Approximate values from a learned model for materials that may not exist (not calculations).

- a-Zr0.39Al0.34La0.27O1.695: ML-r²SCAN+rVV10 (remark: a learned potential made the glass) Young's modulus 115 GPa
- a-Bi48O52 (ρ = 2.050 g/cm³): ML-r²SCAN+rVV10 (remark: a learned potential made the glass) Young's modulus 41.1 GPa
- a-Sn0.58Al0.29Zn0.13O1.725: ML-r²SCAN+rVV10 (remark: a learned potential made the glass) Young's modulus 137 GPa
- a-Sr0.5Hf0.36B0.14O1.43: ML-r²SCAN+rVV10 (remark: a learned potential made the glass) Young's modulus 73 GPa